Estimated by a model fitted to DFT

Os(101̄0) on Sr₃P₂O₈(0001) by ML-r²SCAN+rVV10 (remark: this method failed a lab check: work of separation) => work of separation per unit area 0.7 J m-2
LiZn(110) on RbDyO₂(101̄4) by ML-r²SCAN+rVV10 (remark: this method failed a lab check: work of separation) => work of separation per unit area 0.88 J m-2
Nd(0001) on IrSi(101) by ML-r²SCAN+rVV10 => work of separation per unit area 3.37 J m-2
ZnSe(110) on c-BN(110) by ML-r²SCAN+rVV10 => work of separation per unit area 0.29 J m-2
Fm-3m Cu(110) on Pm-3n Nb3Ge(111) by ML-r²SCAN+rVV10 => work of separation per unit area 3.88 J m-2
CoPt(101) on MoGe₂(001) by ML-r²SCAN+rVV10 => work of separation per unit area 3.42 J m-2
CuZn(110) on BaO-ended BaSnO3(001) (cubic perovskite structure) by ML-r²SCAN+rVV10 (remark: this method failed a lab check: a work of adhesion's change between two substrates) => interface separation energy 0.83 J m-2
Cr₂AlC(101̄0) on FeAl₆(100) by ML-r²SCAN+rVV10 => work of separation per unit area 2.14 J m-2
CoSi(110) on RbIO₃(112̄0) by ML-r²SCAN+rVV10 (remark: this method failed a lab check: work of separation) => work of separation per unit area 2.16 J m-2
Mg(101̄0) on monoclinic BiVO₄(110) by ML-r²SCAN+rVV10 (remark: this method failed a lab check: work of separation) => work of separation per unit area 1.59 J m-2
Ti₃O(101̄0) on CdP₂(010) by ML-r²SCAN+rVV10 (remark: this method failed a lab check: work of separation) => work of separation per unit area 2.73 J m-2
Ni₂B(211) on NdZn(100) by ML-r²SCAN+rVV10 => work of separation per unit area 3.47 J m-2